1. tetragonal Ba3Au2Zn (P4/mmm): ML-r2SCAN B0 30.9 GPa
2. KSbO2 (Pbcm): ML-r2SCAN effective mass of a hole (m*h) 3.01 m0
3. triclinic CuBe2NH2I (P-1): ML-r²SCAN and r²SCAN+rVV10 static dielectric constant 6.7
4. triclinic HfZn2TcF12 (P1): ML-r2SCAN B0 22.1 GPa
5. junction between SrSnO3 and KTaO3 on a (001) BaTi0.5Ge0.5O3 substrate: an ML model of a dielectric-dependent hybrid with spin–orbit coupling (remark: this method failed a lab check) conduction band step from the first layer to the second layer -0.39 eV
6. triclinic NaAg7Cd4Ge4Te8Se8 (P1): ML-r²SCAN+rVV10 estimated E_gap 0.58 eV
7. Rb2SnTe3 (C2/m), Rb on Sn's site, in the growth that favours it most: ML-r²SCAN+rVV10 with HSE06 band edges (remark: further charges may be stable) energy of defect formation with the Fermi level at the gap centre 1.86 eV
8. amorphous Si0.65Sc0.26Al0.09OxNy (N/(N+O) = 0.17): ML-r2SCAN (remark: a learned potential made the glass) energy of formation per atom -2.76 eV atom⁻¹